- BaCoO2 (Pbcm): ML-r2SCAN+U+rVV10 (remark: without LO-TO splitting) highest optical phonon frequency at Γ 640 cm^-1
- amorphous Si59W30Hf11 oxynitride with 32% N: ML-r2SCAN+rVV10 (remark: a learned potential made the glass) ρ 5.0 g/cm^3